Machine-learning estimates, not calculations

1. I41md NbP(103) on R-3m SmSI(0001): ML-r2SCAN+rVV10 (remark: this method failed a lab check: work of separation) interfacial work of separation 0.27 J/m²
2. cubic TiN(100)/cubic MgPd(110) stack: ML-r2SCAN+rVV10 interfacial work of separation 1.73 J/m²
3. cubic V3Si(110)/hexagonal La(0001) stack: ML-r2SCAN+rVV10 interfacial work of separation 2.93 J/m²
4. Im-3m Nb(110) on P-3m1 SrMg2Sb2(10-11): ML-r2SCAN+rVV10 (remark: this method failed a lab check: work of separation) interfacial work of separation 1.47 J/m²
5. tetragonal CoPt(100)/β-ThCl4(101) stack: ML-r2SCAN+rVV10 (remark: this method failed a lab check: work of separation) interfacial work of separation 1.08 J/m²
6. hexagonal PbI2(0001)/rhombohedral RbDyS2(11-20) stack: ML-r2SCAN+rVV10 interfacial work of separation 0.27 J/m²
7. rhombohedral NiS(02-21)/tetragonal Nb4O5(100) stack: ML-r2SCAN+rVV10 interfacial work of separation 3.37 J/m²
8. R3m MoS2(0001) on R-3 ZnSnF6(01-12): ML-r2SCAN+rVV10 interfacial work of separation 0.21 J/m²
9. F-43m YNiBi(110) on Pnma Sb2S3(100): ML-r2SCAN+rVV10 interfacial work of separation 1.06 J/m²
10. fcc Pb(110)/bcc Cr(110) stack: ML-r2SCAN+rVV10 interfacial work of separation 2.02 J/m²
11. fcc Pd(100)/hexagonal Ti2InN(10-10) stack: ML-r2SCAN+rVV10 interfacial work of separation 3.09 J/m²
12. β-Ta2N(11-2-1)/cubic BaZrO3(110) stack: ML-r2SCAN+rVV10 (remark: this method failed a lab check: work of separation) interfacial work of separation 1.88 J/m²
13. monoclinic Pt3Si(10-1)/rhombohedral Bi3Se4(0001) stack: ML-r2SCAN+rVV10 interfacial work of separation 1.04 J/m²
14. P63/mmc Lu(10-11) on P63/mmc MoTe2(0001): ML-r2SCAN+rVV10 (remark: this method failed a lab check: work of separation) interfacial work of separation 1.72 J/m²
15. I-42m Cu2CdSnTe4(103) on Fm-3m NaCl(100): ML-r2SCAN+rVV10 interfacial work of separation 0.17 J/m²
16. cubic PdCu3(100)/orthorhombic Y3TaO7(010) stack: ML-r2SCAN+rVV10 (remark: this method failed a lab check: work of separation) interfacial work of separation 1.04 J/m²
17. cubic CoSi(100)/cubic LaPt2(100) stack: ML-r2SCAN+rVV10 interfacial work of separation 2.81 J/m²
18. Pm-3m BaZrO3(110) on Fm-3m SnF3(100): ML-r2SCAN+rVV10 interfacial work of separation 1.36 J/m²
19. tetragonal NbTe4(100)/orthorhombic Nb5B6(010) stack: ML-r2SCAN+rVV10 interfacial work of separation 2.84 J/m²
20. fcc Ni(100)/tetragonal CuAl2(110) stack: ML-r2SCAN+rVV10 interfacial work of separation 4.53 J/m²
21. half-Heusler VFeSb(100)/tetragonal AgLaOS(102) stack: ML-r2SCAN+rVV10 interfacial work of separation 1.95 J/m²
22. fcc Co(111)/hexagonal Pd2Si(10-10) stack: ML-r2SCAN+rVV10 interfacial work of separation 3.56 J/m²
23. rutile RuO2(100)/tetragonal CuAlS2(110) stack: ML-r2SCAN+rVV10 (remark: this method failed a lab check: work of separation) interfacial work of separation 1.07 J/m²
24. I41md TaP(101) on Pnma SrY2O4(100): ML-r2SCAN+rVV10 (remark: this method failed a lab check: work of separation) interfacial work of separation 1.4 J/m²
25. cubic FeRh(110)/bcc Mo(111) stack: ML-r2SCAN+rVV10 interfacial work of separation 4.14 J/m²
26. Fm-3m NdTe(100) on P63/mmc TaS2(0001): ML-r2SCAN+rVV10 interfacial work of separation 1.37 J/m²
27. I4/mmm MoSi2(001) on Fmmm Cs2P3(001): ML-r2SCAN+rVV10 (remark: this method failed a lab check: work of separation) interfacial work of separation 0.38 J/m²
28. P6/mmm TiB2(10-12) on P63/mmc Hf2S(10-12): ML-r2SCAN+rVV10 interfacial work of separation 3.88 J/m²
29. pyrite-type PdSb2(110)/half-Heusler DyNiSb(110) stack: ML-r2SCAN+rVV10 (remark: this method failed a lab check: work of separation) interfacial work of separation 1.95 J/m²
30. C2/m TaSb2(10-1) on R-3 BiI3(0001): ML-r2SCAN+rVV10 (remark: this method failed a lab check: work of separation) interfacial work of separation 0.25 J/m²
31. fcc Pd(100)/C15 LuIr2(111) stack: ML-r2SCAN+rVV10 interfacial work of separation 4.42 J/m²
32. fcc Ac(111)/monoclinic MgMoO4(110) stack: ML-r2SCAN+rVV10 (remark: this method failed a lab check: work of separation) interfacial work of separation 1.49 J/m²